At the ML-r2SCAN with HSE06's shift level, AsSbS glass (atomic ratio As:Sb:S = 14:41:45) (remark: a learned potential made the glass; this method failed a lab check) shows an estimated E<sub>Tauc</sub> of 1.10 eV. At the ML-DFT-r2SCAN level, CrBe4Ga [P-3m1] shows an incompressibility of 122 GPa. According to ML-DFT-HSE06, an O self-interstitial in Ba<sub>3</sub>SrTiSi<sub>3</sub>O<sub>12</sub> [Pm, No. 6] (remark: further charges may be stable) has an ε(1+/0) − E<sub>v</sub> of 1.04 eV. At the ML-r2SCAN and HSE06 level, BaMg<sub>3</sub>Cu<sub>2</sub>Se<sub>6</sub>O<sub>18</sub> [R3, No. 146] shows a static dielectric constant κ of 8.9. According to an ML model of the study of adsorption in HSE06+D4 (starting from r2SCAN's structures), the (10-10) surface of K2Cd2Si2O7 [P-31m] has an energy change on fluorine adsorption using the HSE06 hybrid functional with Grimme's D4 dispersion of 1.14 eV. At the ML-DFT-HSE06 level, CaB2O4 [Fd-3m] shows a formation energy from the elements of -2.68 eV/atom. At the ML-DFT-r2SCAN level, Ca<sub>6</sub>Al<sub>2</sub>InGaAg<sub>3</sub> [C2/m, No. 12] shows a rigidity modulus of 20.6 GPa. At the ML-r2SCAN+rVV10 level, Cd<sub>14</sub>SiS<sub>16</sub> [Cm, No. 8] (remark: without LO-TO splitting) shows an ω<sub>max</sub>(Γ) of 457 cm^-1. At the ML-DFT-r2SCAN level, Si<sub>17.9</sub>Pb<sub>12.5</sub>Al<sub>8.6</sub>O<sub>61.1</sub> glass (remark: a learned potential made the glass) shows a static dielectric constant of 9.1. According to ML-r2SCAN+rVV10, SiSbTeSe glass (atomic ratio Si:Sb:Te:Se = 4:13:60:23) (remark: a learned potential made the glass) has a ρ of 5.38 g cm⁻³. According to ML-DFT-HSE06, ordered CdTe<sub>0.75</sub>S<sub>0.25</sub> [Pmm2, No. 25] has an estimated energy gap of 1.32 eV. According to ML-DFT-PBEsol, the (100) surface of LaZn4Ga2 [Cmmm] has a surface energy σ of 1.15 J m⁻². At the ML-DFT-HSE06 level, an O antisite on the In site in indium oxychloride [Pnnm, No. 58] (remark: further charges may be stable) shows an ε(0/1−) − E<sub>v</sub> of 2.26 eV. According to ML-r2SCAN+rVV10 with HSE06 band edges, 1L-HfS<sub>2</sub> supported on Zr(0001) (remark: this method failed a lab check) has an n-type SBH of 0.45 eV. At the ML-r2SCAN+rVV10 level, Zn<sub>13.7</sub>W<sub>11</sub>Si<sub>9.6</sub>O<sub>65.8</sub> glass (remark: a learned potential made the glass) shows a ρ of 4.83 g cm⁻³. According to ML-r2SCAN+rVV10 with HSE06 band edges, Pm-3m YMg(110) on Pnna SnWO4(010) (remark: this method failed a lab check) has an n-type SBH of -0.01 eV.